Estimated by a model fitted to DFT

* Ti(10$\bar{1}$0)/Sr$_4$P$_2$O(001) interface: ML-predicted r2SCAN+rVV10 (remark: this method failed a lab check: work of separation) work of interfacial separation 1.97 J/m²
* Fm-3m ZrC(100) on C2/m Sc2Si2O7(110): ML-predicted r2SCAN+rVV10 (remark: this method failed a lab check: work of separation) work of interfacial separation 1.48 J/m²